Estimates for ideal, clean interfaces

{"formula": "Fm-3m Au (111)/Pnma HfSi (001) junction", "xc": "surrogate r²SCAN+rVV10", "work of separation [J/m²]": 2.9}
{"formula": "P-421c Pd4Se (110)/Pm-3m HoHg (100) junction", "xc": "surrogate r²SCAN+rVV10", "work of separation [J/m²]": 4.3}
{"formula": "I4/mcm Hf2Si(101) on Im-3m Na(110)", "xc": "surrogate r²SCAN+rVV10", "work of separation [J/m²]": 1}
{"formula": "TiSi2 (111) (C49 type)/CuPd (110) interface", "xc": "surrogate r²SCAN+rVV10", "remark": "this method has passed no lab check, and failed one on pairs that react", "work of separation [J/m²]": 3.5}